Rough figures, taken from calculations and perturbed at random.

What does approximate hybrid DFT (HSE06) give for the E_seg (relative to bulk In0.5Al0.5As) of the N-for-As or N-for-P substitution at the heterointerface of In0.5Al0.5As on (001)-oriented InP (1.43×10¹⁴ cm⁻²)? about 0.28 eV.
For substitutional Ge on the Al, Ga or In site at the In0.5Al0.5P/In0.5Ga0.5P(001) heterointerface (0.78×10¹⁴ cm⁻²), the E_seg (relative to bulk In0.5Ga0.5P) expected from approximate DFT (r2SCAN) is -0.03 eV.
For the E_seg (relative to bulk GaAs) of the Ge-for-Ga or Ge-for-In substitution at the heterointerface of In0.25Ga0.75As on (001)-oriented GaAs (1.56×10¹⁴ cm⁻²), approximate DFT (r2SCAN) yields -0.1 eV.
Based on approximate DFT (r2SCAN), the E_seg (relative to bulk GaP) for Li as an interstitial at the interface of GaP on Si(001) (1.69×10¹⁴ per cm²) is estimated at about -0.4 eV.
Modelling Mn in place of Ga or In at the interface of In0.5Ga0.5P on GaAs(001) (1.56×10¹⁴ per cm²) with approximate hybrid DFT (HSE06), one finds that the E_seg (relative to bulk In0.5Ga0.5P) is about -0.13 eV.
Q: What is the approximate hybrid DFT (HSE06) E_seg (relative to bulk GaP) for the GaP/Si(001) interface containing Cu interstitials (1.69×10¹⁴ cm⁻²)? A: about -0.66 eV.
The segregation energy relative to bulk germanium for substitutional N on Ge or Si sites at the Ge/Si(001) interface (1.69×10¹⁴ cm⁻²) (remark: another sort of site lies lower), according to approximate hybrid DFT (HSE06), is -0.44 eV.
Result for the Al-for-Ga or Al-for-In substitution at the heterointerface of In0.5Ga0.5P on (001)-oriented GaAs (1.56×10¹⁴ cm⁻²), approximate DFT (r2SCAN) level, E_seg (relative to bulk In0.5Ga0.5P): 0.08 eV.
The approximate DFT (r2SCAN) functional places the segregation energy relative to bulk germanium for Bi substituting for Ge or Si at the interface between Si0.5Ge0.5 and the Ge(001) substrate (1.55×10¹⁴ cm⁻²) (remark: the alloy is an ordered stand-in) at -0.12 eV.
Our approximate hybrid DFT (HSE06) estimate of the E_seg (relative to bulk Si0.5Ge0.5) for H as an interstitial at the interface of Si0.5Ge0.5 on Ge(001) (1.55×10¹⁴ per cm²) (remark: the alloy is an ordered stand-in) is 0.05 eV.
